Estimates from a network trained on simulations for known or invented materials

When the lanthanum cobalt chromium oxide La2CoCrO6 (R-3, #148) is calculated with ML-r²SCAN+U, the mean electron mass is 1.26 m_e.
When the scandium copper silver sulfide Sc3CuAg2S6 (C2/c, #15) is calculated with ML-DFT (r2SCAN), the mean electron mass is 0.90 m_e.